- CeAgSe2 (#109): ML-r2SCAN+rVV10 estimated band gap E_g 0.53 eV
- Sr2MgZr6Sc3N12 (P4/mmm), (103) surface: ML-r2SCAN surface energy γ 1.19 J m⁻²